{"compound": "Ta-terminated Ta2N(0001) (ε-Fe2N type)–Pd(111) interface", "method": "ML-r²SCAN+rVV10", "remark": "this method failed a lab check", "W_sep [J/m²]": 5.7}
{"compound": "VB(101) (CrB type)–NiAl(110) interface", "method": "ML-r²SCAN+rVV10", "remark": "this method failed a lab check", "W_sep [J/m²]": 3.6}